crystal	space group	system	functional	O adsorption energy (RPBE) [eV]
Al2PtAu3	Pnma	(011) surface	ML-RPBE	-0.2